These calculated values have been blurred a little, so none is exact.

Using approximate HSE, we find that the migration barrier (within the (0 0 1) plane) for migration of the Ni interstitial in wurtzite BeO (+2 charge state, unpaired electrons: 2) is 1.5 eV.
In the approximate r²SCAN description of diffusion of O-site N via O vacancies in α-quartz GeO2 (+1 charge state) (remark: r2SCAN's barrier changed by -0.34 eV from the smaller supercell to the larger, so it may not be converged in the cell's size; In r2SCAN a form with the empty site further from the guest, or the host further rearranged, lies up to 1.4 eV below the lowest compact form; The r2SCAN search in 243 sites also met a path whose top is at only about 2.0 eV), the migration barrier (in all three dimensions) is about 2.9 eV.
The migration barrier (in all three dimensions) that approximate r²SCAN assigns to migration of the La interstitial in zinc blende BN (+3 charge state) (remark: In r2SCAN a form with the displaced host atom further from the guest, or the host further rearranged, lies up to 1.0 eV below the lowest compact form) is about 4.52 eV.
Evaluating the migration barrier (along [0 0 1]) for migration of the Be interstitial in rutile O2Ti (+2 charge state) with approximate r²SCAN gives about 0.7 eV.
When Cu migration by the interstitial mechanism in ZnSe (F-43m, zinc-blende, charge +1) is treated with approximate HSE, the migration barrier (in all three dimensions) is 0.3 eV.
Checked the approximate HSE migration barrier (along [0 0 1]) for migration of the Ag interstitial in rutile O2Sn (+1 charge state) and got about 0.2 eV.
System: migration of the Ge interstitial in hexagonal La2O3 (+4 charge state) (remark: The lowest form's or the saddle's largest moves, in the smaller cell and then in HSE06, add up to over 0.8 Å, so HSE06's value is less sure); functional: approximate HSE; migration barrier (within the (0 0 1) plane): about 1.16 eV.
The short answer is that the approximate HSE migration barrier (in all three dimensions) for migration of the Cu interstitial in 4H-CSi (+1 charge state) is 2.23 eV.
For Mn migration by the interstitial mechanism in Sc2O3 (Ia-3, bixbyite, charge +3, unpaired electrons: 4), the migration barrier (in all three dimensions) expected from approximate r²SCAN is 0.54 eV.
Next is migration of the Na interstitial in zinc blende GaSb (+1 charge state), where approximate HSE puts the migration barrier (in all three dimensions) at about 0.6 eV.
Entry for migration of the Pt interstitial in α-quartz GeO2 (neutral): approximate r²SCAN migration barrier (along [0 0 1]) = about 0.90 eV.
Approximate HSE | diffusion of C-site Sn via C vacancies in diamond-cubic C (-2 charge state) (remark: r2SCAN's barrier changed by -0.90 eV from the smaller supercell to the larger, so it may not be converged in the cell's size) | migration barrier (in all three dimensions) | about 10.44 eV
Approximate HSE migration barrier (in all three dimensions) for migration of the Zn interstitial in zinc blende AsGa (+2 charge state): 0.4 eV.
Entry for migration of the Mo interstitial in wurtzite BeO (+2 charge state, unpaired electrons: 2): approximate HSE migration barrier (within the (0 0 1) plane) = 1.9 eV.
